Machine-learning estimates, not calculations

Crystal & Space group & Case & Theory & Remark & Result \\
\hline
zircon-type hafnium orthosilicate & - & interstitial vanadium diffusion, 5+ charge state & estimated DFT-HSE06 & - & migration barrier 1.28 eV \\
4H-SiC & P63mc & As on C's site next to P on C's site & ML-estimated DFT-HSE06 & - & binding energy of the complex for neutral pair from neutral constituents (energy cost of separating the pair) -0.5 eV \\
gallium(III) nitride & - & nearest-neighbor $\mathrm{W_{Ga}}$–$\mathrm{N_{i}}$ pair & ML-predicted DFT-HSE06 & shallow levels aren't counted & charge-state transition level (2+/1+) referenced to the VBM 1.56 eV \\
monoclinic ZrO2 & P21/c & Be on Zr's site next to N on O's site & ML-estimated DFT-HSE06 & - & binding energy of the complex for $\mathrm{Be_{Zr}}$[1-] + $\mathrm{N_{O}}$[2+] ⇌ ($\mathrm{Be_{Zr}}$-$\mathrm{N_{O}}$)[1+] (energy cost of separating the pair) 3.5 eV \\
YOF & R-3m & Mn migration by the interstitial mechanism, rhombohedral, charge +1 & surrogate DFT-HSE06 & - & migration barrier 1.74 eV \\
indium(III) phosphide & - & nearest-neighbor $\mathrm{B_{In}}$–$\mathrm{Ni_{i}}$ pair & ML-estimated DFT-HSE06 & - & binding energy of the complex for $\mathrm{B_{In}}$[0] + $\mathrm{Ni_{i}}$[2+] ⇌ ($\mathrm{B_{In}}$-$\mathrm{Ni_{i}}$)[2+] (energy cost of separating the pair) 0.29 eV \\
ferroelectric orthorhombic hafnium dioxide & - & nearest-neighbor $\mathrm{La_{Hf}}$–$\mathrm{V_{Hf}}$ pair & ML-DFT-HSE06 & - & binding energy of the complex for Fermi level at the conduction band minimum (energy cost of separating the pair) -0.13 eV \\
zincblende boron monoarsenide & - & migration of the $\mathrm{Ti_{B}}$–$\mathrm{V_{B}}$ pair, 1- charge state & estimated DFT-HSE06 & - & migration barrier 3.8 eV \\
rhombohedral lanthanum aluminum oxide & - & nearest-neighbor $\mathrm{B_{Al}}$–$\mathrm{Mg_{Al}}$ pair & ML-estimated DFT-HSE06 & - & binding energy of the complex for $\mathrm{B_{Al}}$[2+] + $\mathrm{Mg_{Al}}$[0] ⇌ ($\mathrm{B_{Al}}$-$\mathrm{Mg_{Al}}$)[2+] (energy cost of separating the pair) 0.65 eV \\
ordered ferroelectric Hf$_{0.5}$Zr$_{0.5}$O$_{2}$ & - & interstitial nitrogen diffusion, 5+ charge state & ML-predicted DFT-r2SCAN & - & migration barrier 1.23 eV \\
diamond (carbon) & - & nearest-neighbor $\mathrm{N_{C}}$–$\mathrm{N_{i}}$ pair & ML-estimated DFT-HSE06 & shallow levels aren't counted & charge-state transition level (0/1-) referenced to the VBM 4.9 eV \\
alpha-aluminium oxide & - & nearest-neighbor $\mathrm{In_{Al}}$–$\mathrm{Y_{Al}}$ pair & ML-DFT-HSE06 & - & binding energy of the complex for Fermi level in the middle of the gap (energy cost of separating the pair) 0.05 eV \\
cadmium(II) telluride & - & interstitial silicon diffusion, neutral charge state & ML-predicted DFT-r2SCAN & - & migration barrier 0.52 eV \\
aluminium nitride & - & nearest-neighbor $\mathrm{B_{Al}}$–$\mathrm{Sr_{Al}}$ pair & ML-DFT-HSE06 & - & binding energy of the complex for Fermi level at the conduction band minimum (energy cost of separating the pair) 0.62 eV \\
α-quartz GeO2 & P3121 & Ag on Ge's site next to interstitial K & ML-predicted DFT-HSE06 & shallow levels aren't counted & charge-state transition level (0/1-) referenced to the VBM 2.39 eV \\
α-quartz silicon dioxide & P3$_{2}$21, trigonal & nearest-neighbor $\mathrm{Cd_{Si}}$–$\mathrm{S_{O}}$ pair & ML-predicted DFT-HSE06 & - & binding energy of the complex for Fermi level in the middle of the gap (energy cost of separating the pair) 1.25 eV \\